Machine-learning estimates, not calculations

{"compound": "WS2", "space_group": "P63/mmc", "system": "migration of interstitial Cr, bulk 2H, charge +3", "method": "ML-r2SCAN", "energy barrier for diffusion (excluding formation) [eV]": 1.36}
{"compound": "GaN", "space_group": "P63mc", "system": "Cd_Ga-V_Ga pair carrying total charge -4, wurtzite", "method": "ML-r2SCAN", "energy barrier for diffusion (excluding formation) [eV]": 2.2}
{"compound": "SnO", "system": "S interstitial, q = 0, tetragonal", "method": "surrogate r2SCAN", "energy barrier for diffusion (excluding formation) [eV]": 0.84}
{"compound": "CdTe", "space_group": "F-43m", "system": "interstitial C, q = 0, zinc-blende", "method": "ML-r2SCAN", "diffusion barrier [eV]": 0.67}
{"compound": "zinc-blende BAs", "system": "H on interstitial sites [+1]", "method": "ML-predicted HSE06", "migration barrier [eV]": 0.77}
{"compound": "NiSi2", "system": "Al on Si moving with a neighbouring V_Si, fluorite-type", "method": "ML-predicted r2SCAN", "energy barrier for diffusion (excluding formation) [eV]": 1.74}
{"compound": "Ge", "system": "Ni in interstitial configuration carrying total charge +2, diamond-cubic", "method": "ML-predicted r2SCAN", "long-range migration barrier [eV]": 0.45}
{"compound": "HfO2", "system": "Au interstitial with charge +2, monoclinic", "method": "ML-r2SCAN", "hopping barrier for long-range diffusion [eV]": 3.17}
{"compound": "ZnSe", "system": "Nb(Zn) diffusing via V(Zn) with charge -1, zinc-blende", "method": "ML-estimated r2SCAN", "rate-limiting migration barrier [eV]": 1.66}
{"compound": "HfZrO4", "space_group": "Pc", "system": "0 state of mobile interstitial Ag, ordered ferroelectric", "method": "ML-predicted r2SCAN", "hopping barrier for long-range diffusion [eV]": 1.19}
{"compound": "rhombohedral LiTaO3", "system": "Fe interstitial with charge +1", "method": "ML-r2SCAN", "migration barrier [eV]": 1.23}
{"compound": "ZrO2", "space_group": "P21/c", "system": "+4 state of Mo on interstitial sites, monoclinic", "method": "ML-estimated r2SCAN", "energy barrier for diffusion (excluding formation) [eV]": 2.27}
{"compound": "zinc-blende GaP", "system": "diffusing N interstitials in charge state -1", "method": "ML-estimated r2SCAN", "migration energy [eV]": 1.5}
{"compound": "Sc2O3", "space_group": "Ia-3, #206", "system": "vanadium interstitial migration, bixbyite, q=+1", "method": "estimated HSE06", "migration barrier [eV]": 1.91}
{"compound": "AlAs", "space_group": "F-43m", "system": "+1 state of interstitially diffusing Ga, zinc-blende", "method": "estimated r2SCAN", "kinetic barrier to long-range diffusion [eV]": 1.2}
{"compound": "rock-salt ZrN", "system": "Sn_N-V_N pair", "method": "estimated r2SCAN", "rate-limiting migration barrier [eV]": 3.98}
{"compound": "GeO2", "space_group": "P42/mnm", "system": "Fe migration by the interstitial mechanism, rutile, charge +2", "method": "surrogate r2SCAN", "migration barrier [eV]": 1.07}
{"compound": "C", "system": "0 state of diffusing Cl interstitials, diamond-cubic", "method": "surrogate r2SCAN", "diffusion barrier [eV]": 1.84}
{"compound": "hexagonal La2O3", "system": "interstitial Sr atoms, q = +2", "method": "estimated r2SCAN", "diffusion barrier [eV]": 1.51}
{"compound": "anatase TiO2", "system": "interstitial Cr atoms carrying total charge +6", "method": "ML-HSE06", "kinetic barrier to long-range diffusion [eV]": 1.94}
{"compound": "AlN", "space_group": "P63mc", "system": "N-site Cl with an adjacent N vacancy, q = -1, wurtzite", "method": "ML-estimated r2SCAN", "long-range migration barrier [eV]": 5.07}
{"compound": "WSe2", "space_group": "P63/mmc", "system": "interstitial Pd diffusion, bulk 2H, charge 0", "method": "ML-estimated HSE06", "migration barrier [eV]": 1.01}
{"compound": "Si2N2O", "system": "mobile interstitial Be with charge 0, orthorhombic", "method": "estimated r2SCAN", "migration barrier [eV]": 1.2}
{"compound": "SiC", "system": "Cu interstitial carrying total charge +2, 3C", "method": "ML-estimated r2SCAN", "migration enthalpy [eV]": 1.98}